Output of a DFT surrogate for known or invented materials

1. (10-10)-oriented Ba₂LaAl₁₂Co₂ surface (P6₃/mmc): ML-RPBE adsorption energy of H by RPBE -0.38 eV